Estimates for ideal, clean interfaces

According to estimated r²SCAN+rVV10, I4/mcm pentatungsten trisilicide (110)/Fd-3m zinc thioaluminate (100) (remark: this method failed a lab check: work of separation) has a work of separation of 2.24 J/m².
According to estimated r²SCAN+rVV10, Fm-3m sodium hydride (100)/I4_1/a silver pertechnetate (001) has a work of separation of 0.45 J/m².
According to estimated r²SCAN+rVV10, Fm-3m silver(100)/P3_121 tellurium(10-10) (remark: this method failed a lab check: work of separation) has a work of separation of 0.98 J/m².
At the estimated r²SCAN+rVV10 level, Fm-3m gold(111)/Fdd2 platinum tetrafluoride (100) (remark: this method failed a lab check: work of separation) shows a work of separation of 1.05 J/m².
At the estimated r²SCAN+rVV10 level, Cmcm yttrium monosilicide (010)/I4/mcm Cr5B3(112) shows a work of separation of 3.1 J/m².
According to estimated r²SCAN+rVV10, Fm-3m nickel disilicide (111)/Pm-3m neodymium hexaboride (111) has a work of separation of 1.57 J/m².
At the estimated r²SCAN+rVV10 level, P4/mmm titanium aluminide (110)/P4_2/n Zr3Ge(100) shows a work of separation of 3.03 J/m².
At the estimated r²SCAN+rVV10 level, P4/mbm Ta3B2(100)/Pnnm iron diarsenide (010) (remark: this method failed a lab check: work of separation) shows a work of separation of 2.69 J/m².